Surrogate-model predictions

{"compound": "HfSiO4(101) deposited on cubic ZnS(110)", "method": "ML-r2SCAN+rVV10", "ideal work of separation (W_sep) [J m⁻²]": 0.93}
{"compound": "TiIr3(100) deposited on VIr3(100)", "method": "ML-r2SCAN+rVV10", "ideal work of separation (W_sep) [J m⁻²]": 8.07}
{"compound": "Cmce Ga(100) on P63/mmc NiSb(10-10)", "method": "ML-r2SCAN+rVV10", "ideal work of separation (W_sep) [J m⁻²]": 1.34}
{"compound": "YP(100) deposited on NdScO3(001)", "method": "ML-r2SCAN+rVV10", "remark": "this method failed a lab check: work of separation", "ideal work of separation (W_sep) [J m⁻²]": 1.16}
{"compound": "Fe3O4(100) deposited on Nb2Se9(001)", "method": "ML-r2SCAN+rVV10", "remark": "this method failed a lab check: work of separation", "ideal work of separation (W_sep) [J m⁻²]": 0.78}
{"compound": "Fd-3m HfW2(100) on P42/nmc HgI2(001)", "method": "ML-r2SCAN+rVV10", "remark": "this method failed a lab check: work of separation", "ideal work of separation (W_sep) [J m⁻²]": 2.24}
{"compound": "MoP(10-11) deposited on PtS2(0001)", "method": "ML-r2SCAN+rVV10", "remark": "this method failed a lab check: work of separation", "ideal work of separation (W_sep) [J m⁻²]": 1.54}
{"compound": "ZrTe3(10-1) deposited on LaRu2(100)", "method": "ML-r2SCAN+rVV10", "ideal work of separation (W_sep) [J m⁻²]": 2.59}
{"compound": "Ni3Sn4(001) deposited on LiGa(100)", "method": "ML-r2SCAN+rVV10", "ideal work of separation (W_sep) [J m⁻²]": 1.62}
{"compound": "NbB2(10-11) deposited on Sb(0001)", "method": "ML-r2SCAN+rVV10", "ideal work of separation (W_sep) [J m⁻²]": 0.92}
{"compound": "Fm-3m TbTe(100) on P63/mmc Ru(10-11)", "method": "ML-r2SCAN+rVV10", "ideal work of separation (W_sep) [J m⁻²]": 2.66}
{"compound": "I41/amd Mo2N(001) on P63/mmc Ru(10-10)", "method": "ML-r2SCAN+rVV10", "ideal work of separation (W_sep) [J m⁻²]": 4.36}
{"compound": "Cd(0001) in contact with BaF2(111)", "method": "ML-r2SCAN+rVV10", "remark": "this method failed a lab check: a work of adhesion's change between two substrates", "separation work [J m⁻²]": 0.39}
{"compound": "InP(100) deposited on Rb2Te(110)", "method": "ML-r2SCAN+rVV10", "ideal work of separation (W_sep) [J m⁻²]": 0.74}
{"compound": "PdGe(011) deposited on Bi2Se3(0001)", "method": "ML-r2SCAN+rVV10", "remark": "this method failed a lab check: work of separation", "ideal work of separation (W_sep) [J m⁻²]": 0.48}
{"compound": "Cmcm SrSn(111) on P-4m2 HgCdTe2(001) [zincblende (100)]", "method": "ML-r2SCAN+rVV10", "remark": "this method failed a lab check: work of separation", "ideal work of separation (W_sep) [J m⁻²]": 0.74}